{"formula": "orthorhombic Ba6Fe5Pd10Pt9", "sg": "Cmmm", "xc": "ML-r²SCAN", "shear elastic modulus [GPa]": 39.1}
{"formula": "monoclinic Mg2Ga2O5", "sg": "P2", "xc": "ML-r²SCAN", "remark": "without LO-TO splitting", "highest phonon wavenumber at q = 0 (without LO–TO splitting) [cm⁻¹]": 709}
{"formula": "junction between InxGa1−xAs (x = 0.9375) and In0.4375Ga0.5625As0.375Sb0.625, coherently strained to (110)-oriented AlAs", "xc": "ML-HSE06 + SOC", "remark": "this method failed a lab check", "valence-band edge of In0.9375Ga0.0625As above that of In0.4375Ga0.5625As0.375Sb0.625 [eV]": -0.60}
{"formula": "trigonal Y2Zn3Ga6BiAs4", "sg": "P3m1", "xc": "ML-r²SCAN", "estimated band gap [eV]": 0.00}
{"formula": "triclinic CdPdP2O7", "sg": "P-1", "xc": "ML-HSE06", "estimated band gap [eV]": 3.27}
{"formula": "triclinic Th3Sc5Ge2Te3Se2", "sg": "P1", "case": "V_Ge migration, ion charge: 3, path: the easiest", "xc": "ML-r2SCAN+rVV10 on a learned potential's paths", "diffusion energy barrier [eV]": 2.57}
{"formula": "trigonal NaAs2Ti4P4N11(0001) slab", "sg": "P-3m1", "xc": "ML-r²SCAN", "energy of oxygen adsorption with the regularized-restored SCAN (r²SCAN) functional [eV]": 1.69}
{"formula": "tetragonal tin", "sg": "I4_1/amd", "case": "Ta as a dilute alloying solute", "xc": "ML-r²SCAN", "solution energy relative to the elemental solute [eV]": 2.21}